# Learned estimates of DFT results for known or invented materials (not calculations)

Rh2Ga2InY5(10-13) surface (space group P63mc) / an ML model of the study of adsorption in HSE06+D4 (starting from r2SCAN's structures) / adsorption energy ΔE_S calculated with HSE06+D4 -3.56 eV